Ba3Bi3LiO20Si6 (Ama2, No. 40) by ML-r²SCAN, quasi-harmonic to first order -> average linear CTE at room temperature (r2SCAN) 7.1 ppm/K
CuMg2Te3 (Cc, No. 9) by ML-r²SCAN, quasi-harmonic to first order -> average linear CTE at room temperature (r2SCAN) 7.0 ppm/K
O12Pm6W (R-3, No. 148) by ML-r²SCAN, quasi-harmonic to first order -> average linear CTE at room temperature (r2SCAN) 8.2 ppm/K
Lu2O5Zr (Cmcm, No. 63) by ML-r²SCAN, quasi-harmonic to first order -> average linear CTE at room temperature (r2SCAN) 3.8 ppm/K
CIY2 (P6_3/mmc, No. 194) by ML-r²SCAN, quasi-harmonic to first order -> average linear CTE at room temperature (r2SCAN) 12.1 ppm/K
Al5Ca (P6/mmm, No. 191) by ML-DFT-r2SCAN -> αV/3 at room temperature 16.8 ppm/K
B3FeIr10 (Fm-3m, No. 225) by ML-r²SCAN, quasi-harmonic to first order -> average linear CTE at room temperature (r2SCAN) 7.1 ppm/K
BP (F-43m) by ML-r²SCAN, quasi-harmonic to first order -> average linear CTE at room temperature (r2SCAN) 3.1 ppm/K
BeHfN2 (Pna2_1, No. 33) by ML-r²SCAN, quasi-harmonic to first order -> average linear CTE at room temperature (r2SCAN) 4.9 ppm/K
Sb5Sn2 (R-3m, No. 166) by ML-DFT-r2SCAN -> αV/3 at room temperature 14.5 ppm/K
BTaTi (P-3m1, No. 164) by ML-DFT-r2SCAN -> αV/3 at room temperature 5.9 ppm/K
B4Ti3 (Immm, No. 71) by ML-DFT-r2SCAN -> αV/3 at room temperature 5.5 ppm/K